Neural-network predictions for possibly hypothetical materials (not calculations):

At the ML-HSE06 hybrid DFT level, oxygen-site nitrogen (NO) in Pb2TiO4 (#62) (remark: further charges may be stable) shows a transition level above valence band (0/-1) of 1.04 eV.
According to ML-r2SCAN with HSE06 band edges, zinc-site lithium (LiZn) in ZnBe3Te4 (#215) (remark: further charges may be stable) has a transition level above valence band (0/-1) of 0.10 eV.
At the ML-r2SCAN with HSE06 band edges level, aluminum-site silicon (SiAl) in MgAl2C2 (#164) (remark: further charges may be stable) shows a transition level above valence band (0/-1) of 2.47 eV.
According to ML-r2SCAN with HSE06 band edges, silicon-site scandium (ScSi) in Cd2GeSiP4 (#82) (remark: further charges may be stable) has a transition level above valence band (0/-1) of 0.16 eV.
According to ML-r2SCAN+rVV10 with HSE06 band edges, a tellurium-on-zinc antisite defect (TeZn) in CaZnTe2 (#160) (remark: further charges may be stable) has a transition level above valence band (0/-1) of 1.16 eV.
According to ML-r2SCAN with HSE06 band edges, Mg on Al's site in Al5As3S3 (Pmm2) (remark: further charges may be stable) has a transition level above valence band (0/-1) of 0.70 eV.
At the ML-HSE06 hybrid DFT level, oxygen-site carbon (CO) in KAl2SbO6 (#12) (remark: further charges may be stable) shows a transition level above valence band (0/-1) of 3.81 eV.
At the ML-HSE06 hybrid DFT level, a vacant zinc site (VZn) in ordered Mg0.5Zn0.5S (#160) (remark: further charges may be stable) shows a transition level above valence band (0/-1) of 1.24 eV.
According to ML-HSE06 hybrid DFT, a vacant europium site (VEu) in Eu2GeS4 (#4) (remark: further charges may be stable) has a transition level above valence band (0/-1) of 0.53 eV.
At the ML-DD-RSH-CAM level, aluminum-site magnesium (MgAl) in BeAlPTe (#160) (remark: further charges may be stable) shows a transition level above valence band (0/-1) of 0.12 eV.
At the ML-HSE06 hybrid DFT level, Ce on Ge's site in Mg2GeO4 (Fd-3m) (remark: further charges may be stable) shows a transition level above valence band (0/-1) of 4.70 eV.
At the ML-r2SCAN with HSE06 band edges level, a vacant oxygen site (VO) in NaNbO2 (#194) (remark: further charges may be stable) shows a transition level above valence band (0/-1) of 1.62 eV.